Estimates, from a fitted model

Columns: ML-estimated band gap [eV]; ML-estimated average atomic volume [Å³]
Cs₀.₄Tl₁.₆SeBr₆ = 2.16 33
K2Mn2Se2O11 = 1.90 14.0
La4Ag3Bi3PdO13 = 1.87 16.0
EuHgGe₀.₂₅Sn₀.₇₅Se₄ = 1.82 28
Co2O3 = 1.51 9.0
Eu₃Ag₂S₂O₁₀ = 2.62 13.4
Na2Zn0.9Hg0.1Se2 = 2.68 24
MgPtO3 = 2.26 10.4